None of the values below was calculated or measured; each is a machine-learned estimate of what the named method would yield. Some random noise has been added.

The value we adopt for the ML-estimated r2SCAN segregation energy per atom (most stable interface position minus a position inside the semiconductor) of an interstitial Cr atom at the Si(100) face beneath a layer of Bi (remark: an idealized interface) is -0.3 eV.
For a native O interstitial paired with La at the Cu position (Oᵢ–La_Cu) in Cu₂O (Pn-3m), ML-estimated HSE06 gives the association energy (neutral defects, energy released on pairing) as about 2.2 eV.
Our ML-estimated HSE06 estimate of the binding energy of the complex (positive if bound) for neutral defects for the (O_Si + Mn_Ge) complex in zinc blende SiGe (F-43m, ordered mixed crystal) is about 1.9 eV.
Here the interfacial work of separation for Bi(0001) on Pd₂Si(10-11) with 7.0e14 atoms/cm² of S trapped beneath the film (remark: this method has passed no lab check, and failed one on pairs that react) is given by ML-estimated r2SCAN+rVV10 as 0.4 J/m².
The entry for the Cᵢ-Co_Si associate in Si (elemental silicon) records the ML-estimated HSE06 binding energy Eb (positive means attraction) for neutral pair from neutral constituents as 1.9 eV.
For Au on In's site next to Te on As's site in CuAu-I ordered InGaAs2 (P-4m2, an ordered alloy), ML-estimated HSE06 gives the complex binding energy for neutral pair from neutral constituents (energy released on pairing) as 1.1 eV.
If ML-estimated HSE06 is used for the complex formed by Cu-site Ta and a S interstitial in cuprous oxide (Pn-3m), the resulting pairing energy (isolated defects minus complex) for neutral defects is 3.6 eV.
For reference, the ML-estimated r2SCAN+rVV10 relaxed work of separation (impurity left on the energetically preferred surface) for the TiN(001)/Ta₂C(01-12) interface with 5.9e14 Si atoms per square centimetre (remark: this method has passed no lab check, and failed one on pairs that react) is 1.35 J/m².
In this work, the E$_{bind}$ (positive = bound) for neutral defects for the $\mathrm{Sc_{i}}$-$\mathrm{Mo_{i}}$ complex in tetragonal stannous oxide at the ML-estimated HSE06 level is 0.26 eV.
The ML-estimated HSE06 value of the pairing energy (neutral pair from neutral constituents, positive means attraction) for a defect pair of a zirconium interstitial defect and a palladium interstitial defect in fluorite cerium dioxide is about 1.0 eV.
Note that the ML-estimated r2SCAN relaxed separation work for W(110)/NbB(010) with F at 0.50 monolayer coverage between film and substrate (remark: not checked against measurements) is about 1.27 J/m².
Evaluating the cumulative binding energy for a dopant-vacancy complex of composition As2Se2V in germanium (Ge) (remark: all defects neutral) with ML-estimated HSE06 gives 7.69 eV.
Question: For the Rh(111)/IrO₂(110) boundary decorated with B impurities at 1.2e15 cm⁻² (remark: this method has passed no lab check, and failed one on pairs that react), what is the separation energy per unit area (after relaxation, impurity kept on the side that minimizes the energy) in ML-estimated r2SCAN+rVV10? Answer: about 4.3 J/m².
The ML-estimated HSE06 number for the binding energy (positive if they attract) (between neutral defects) of N on P's site next to interstitial Pd in zinc-blende GaP (F-43m) is 0.4 eV.
Turning to the Sn_Si substitutional defect at the boundary between Si(111) and a film of Y₃Ge₅ (remark: an idealized interface), the ML-estimated r2SCAN segregation energy (minimum dopant energy over interface sites minus its energy within the semiconductor) amounts to -0.65 eV.
ML-estimated r2SCAN+rVV10 relaxed work of adhesion for the Au(001)/baddeleyite-structured HfO₂(-111) interface with Cl at 1/3 monolayer coverage (remark: this method failed a lab check: a work of adhesion's change between two substrates): 0.44 J/m².
The ML-estimated r2SCAN number for the minimum segregation energy (interface minus semiconductor interior, at the most favourable site) of the Li interstitial at the ErAu/SiGe(110) interface (remark: an idealized interface) is -0.80 eV.
In the case of the Sn(100)/CoSi₂(110) stack with a sheet density of 1.0e15 F atoms per cm² between the layers (remark: not checked against measurements), the impurity-modified work of separation from ML-estimated r2SCAN is 0.18 J/m².
